ordered CdSe₀.₂S₀.₈ in P2₁ / ML-r2SCAN+rVV10 (remark: without LO-TO splitting) / highest zone-center phonon 294 cm⁻¹
Bi₂HfO₆Ra in P1̄ / ML-DFT-r2SCAN (remark: without LO-TO splitting) / highest zone-center phonon 697 cm⁻¹
Ba₄FeNbO₈ in Cmmm / ML-r2SCAN+U (remark: without LO-TO splitting) / highest zone-center phonon 744 cm⁻¹
CrO₆Sr₂U in P2₁/c / ML-r2SCAN+U (remark: without LO-TO splitting) / highest zone-center phonon 745 cm⁻¹
Ca3Al2O6 in P21 / ML-r2SCAN+rVV10 (remark: without LO-TO splitting) / highest zone-center phonon 873 cm⁻¹
iron arsenide in Pnma / ML-DFT-r2SCAN (remark: without LO-TO splitting) / highest zone-center phonon 309 cm⁻¹
Bi₂O₆ZnZr in R3 / ML-r2SCAN+rVV10 (remark: without LO-TO splitting) / highest zone-center phonon 665 cm⁻¹
F₂₇Nb₄Sc₄ in P1̄ / ML-DFT-r2SCAN (remark: without LO-TO splitting) / highest zone-center phonon 681 cm⁻¹
KNbOBr4 in C2 / ML-r2SCAN+rVV10 (remark: without LO-TO splitting) / highest zone-center phonon 721 cm⁻¹
Cd₂CoO₄ in I4₁/amd / ML-r2SCAN+U (remark: without LO-TO splitting) / highest zone-center phonon 673 cm⁻¹
Ca₂CdIrO₆ in R3̄ / ML-DFT-HSE06 (remark: without LO-TO splitting) / highest zone-center phonon 745 cm⁻¹
Na₂PdSTe in Cm / ML-DFT-r2SCAN (remark: without LO-TO splitting) / highest zone-center phonon 304 cm⁻¹